Estimated by a model fitted to DFT

cubic ScAs(100)/tetragonal ZnSnP2(100)
functional: surrogate r2SCAN+rVV10
remark: this method failed a lab check: work of separation
work of separation: 0.7 J/m²

cubic ScSb(100)/orthorhombic SrNbO3(010)
functional: surrogate r2SCAN+rVV10
work of separation: 1.7 J/m²

cubic NiMnSb(111)/hexagonal Sc5Si3(0001)
functional: surrogate r2SCAN+rVV10
work of separation: 2.8 J/m²

hexagonal Hf2S(0001)/tetragonal ScVO4(100)
functional: surrogate r2SCAN+rVV10
remark: this method failed a lab check: work of separation
work of separation: 3.1 J/m²

tetragonal BaHfN2(001)/hexagonal SrCuAs(10-10)
functional: surrogate r2SCAN+rVV10
work of separation: 1.3 J/m²

hexagonal Hf5Ge3(10-11)/cubic CoSi2(111)
functional: surrogate r2SCAN+rVV10
work of separation: 3.4 J/m²

F-43m Li2AgSb(110) on P42/mnm MnF2(100)
functional: surrogate r2SCAN+rVV10
work of separation: 1.2 J/m²

Fm-3m Rh(110) on Fm-3m ZrC(100)
functional: surrogate r2SCAN+rVV10
work of separation: 3.3 J/m²

TiSi2(111) (Fddd)/tetragonal CuAl2(101)
functional: surrogate r2SCAN+rVV10
work of separation: 2.7 J/m²

cubic LaRu2(111)/orthorhombic LaRhO3(110)
functional: surrogate r2SCAN+rVV10
remark: this method failed a lab check: work of separation
work of separation: 3.6 J/m²

tetragonal Na2HgO2(001)/cubic CuBr(110)
functional: surrogate r2SCAN+rVV10
work of separation: 0.2 J/m²

trigonal SrMg2Sb2(0001)/hexagonal CdS(0001)A
functional: surrogate r2SCAN+rVV10
work of separation: 0.8 J/m²